Values estimated by a neural network for possibly hypothetical materials (not calculations).

MgCd7Te8 (F-43m), Te vacancy, in the growth that favours it most | ML-r²SCAN+rVV10 with HSE06 band edges (remark: further charges may be stable) | formation energy with Fermi level in mid gap: 1.76 eV
MgBe2S3 (Cc), Li on Mg's site | ML-r²SCAN with HSE06 band edges (remark: further charges may be stable) | transition level above valence band (0/-1): 0.92 eV
La₂SnS (Cmcm) | ML-r²SCAN+rVV10 | predicted band gap: 0.00 eV
Hg₀.₁₈₇₅Mg₀.₈₁₂₅Se/InP heterojunction on a (001) InP substrate | ML-HSE06 with spin–orbit coupling (remark: this method failed a lab check) | hole barrier from the first layer into the second: -0.79 eV